Approximate values: calculated results with some random noise added.

Approximate PBE0 puts the transition level above valence band (0/-1) for Sc on Hf's site next to Si on Hf's site in monoclinic HfO2 (P21/c) at about 1.54 eV.
The short answer is that the approximate DFT-HSE06 migration barrier (along [0 0 1]) for platinum hopping between interstitial positions in zircon-type hafnium(IV) silicate (No. 141, q = +2) is about 1.43 eV.
This section concerns a boron atom occupying a silicon lattice site adjacent to a beryllium atom occupying a silicon lattice site in 4H-carborundum, whose transition level below conduction band (-1/-2) in approximate DFT-HSE06 is about 1.9 eV.
The approximate DFT-r2SCAN segregation energy (from the interior of Si0.5Ge0.5) for Be substituting for Ge or Si at the interface between Si0.5Ge0.5 and the Ge(001) substrate (1.55×10¹⁴ per cm²) (remark: the alloy is an ordered stand-in) is about -0.45 eV.
Note on the In0.25Ga0.75N/GaN(0001) heterojunction with an interfacial O_N defect (2.85×10¹⁴ per cm²): segregation energy (from the interior of In0.25Ga0.75N) with approximate DFT-r2SCAN is 0.03 eV.
Here the binding energy (positive if they attract) (Fermi level at the conduction band's bottom) for As on B's site next to Be on B's site in cubic BAs (F-43m) is given by approximate DFT-HSE06 as about 0.31 eV.
Approximate HSE06 + SOC | S for Ge in the film (site 6, with 3 Ti and 4 Ge as neighbours) at a contact of amorphous Ti0.50(Si,Ge)0.50 on Si0.5Ge0.5, sample 1 | segregation energy from the bulk | about -2.44 eV
The binding energy (positive if they attract) (between neutral defects) that approximate DFT-HSE06 assigns to N on P's site next to N on P's site in zinc-blende GaP (F-43m) is -0.2 eV.
With the approximate DFT-r2SCAN functional, the segregation energy (from the interior of Al0.25Ga0.75N) for O in place of N at the interface of Al0.25Ga0.75N on GaN(0001) (2.85×10¹⁴ per cm²) works out to about -0.01 eV.
Checked the approximate DFT-r2SCAN segregation energy per defect for a Σ11(113) grain boundary in Mo with a vacancy at the tight site and got about -3.01 eV.
Q: What is the approximate DFT-r2SCAN transition level above valence band (+2/+1) for a gallium atom occupying a hafnium lattice site adjacent to a silicon atom occupying a hafnium lattice site in monoclinic hafnium zirconate (HfZrO4) (No. 7, an ordered alloy) (remark: the host may rearrange around Ga_Hf–Si_Hf(+1); the host may rearrange around Ga_Hf–Si_Hf(+2))? A: about 0.2 eV.
Applied to crystalline HfMoN2 on amorphous ZrO2 with 2 O/nm² between them (remark: a learned potential made the glass), approximate DFT-r2SCAN gives the unrelaxed work of separation as about 4.8 J/m².
For a germanium atom occupying a silicon lattice site adjacent to a vanadium atom occupying a silicon lattice site in 4H-carborundum, the approximate DFT-HSE06 binding energy (positive if they attract) (Ge_Si(0) + vanadium_Si(+1) → Ge_Si–vanadium_Si(+1)) is about 0.0 eV.
Our approximate r²SCAN with HSE06 band edges estimate of the electron barrier for a Pd5In3 contact on AlGaN2(0001) (remark: this method failed its lab check) is about 1.21 eV.
Density functional theory with approximate HSE06 + SOC puts the hole barrier from the first layer into the second for the HgCdS (Hg fraction 0.0625)–InP heterointerface on GaP0.375Sb0.625(110) at about -0.83 eV.
What does approximate DFT-HSE06 give for the energy relative to the main interface site (in place of Ge, in the interior of Si0.5Ge0.5) of Se substituting for Ge or Si at the interface between Si0.5Ge0.5 and the Ge(001) substrate (1.55×10¹⁴ per cm²) (remark: the alloy is an ordered stand-in)? about -0.05 eV.
Using approximate PBE0, we find that the binding energy (positive if they attract) (Al_Sc(0) + H_i(+1) → Al_Sc–H_i(+1)) for an aluminum atom occupying a scandium lattice site adjacent to an interstitial hydrogen atom in cubic scandium sesquioxide (No. 206) is 0.0 eV.
With the approximate r²SCAN+rVV10 with HSE06 band edges functional, the valence offset (film less substrate) for a film of BaSnO3(110) [Pm-3m] on CuBSe2(110) [I-42d] works out to -2.26 eV.
